Machine-learning estimates, not calculations

Calculations on F on the As site paired with a As vacancy, q = +1 in InGaAs2 (space group P-4m2) (ordered zinc-blende) with ML-predicted r2SCAN yield a rate-limiting migration barrier of 2.35 eV.
With ML-predicted HSE06, we obtain for interstitial P with charge -1 in zinc-blende GaSb a long-range migration barrier of 0.84 eV.
With ML-r2SCAN, we obtain for mobile interstitial Zn [+2] in zinc-blende AlAs a migration barrier of 0.51 eV.
With estimated r2SCAN, we obtain for Zr interstitial in the +2 charge state in La2O3 (hexagonal) a migration barrier of 1.58 eV.
With ML-r2SCAN, we obtain for the Mn interstitial, q = 0 in wurtzite AlN a migration barrier of 1.27 eV.
Calculations on the +2 state of the Hf interstitial in bixbyite In2O3 with ML-r2SCAN yield a long-range migration barrier of 1.94 eV.
Calculations on vacancy-assisted H on Mo sites (with V_Mo) in bcc Mo with estimated r2SCAN yield a migration barrier of 0.97 eV.
With surrogate r2SCAN, we obtain for Mo(i) carrying total charge +1 in BAs (space group F-43m) (zinc-blende) an activation energy for migration of 2.52 eV.
Calculations on vacancy-mediated Cu_Si (V_Si partner) in the 0 charge state in 4H-SiC with ML-estimated r2SCAN yield a kinetic barrier to long-range diffusion of 4.1 eV.
With ML-predicted r2SCAN, we obtain for the +3 state of interstitial Co in GeO2 (space group P3121) (α-quartz) a rate-limiting migration barrier of 0.45 eV.
Calculations on S atom at an interstitial site in the -2 charge state in wurtzite ZnO with ML-predicted HSE06 yield a migration barrier of 1.06 eV.
Calculations on As migration by the vacancy mechanism in GaP (space group F-43m) (zinc-blende, on P's site, paired with a vacancy of P, charge -3) with surrogate r2SCAN yield an activation energy for migration of 2.94 eV.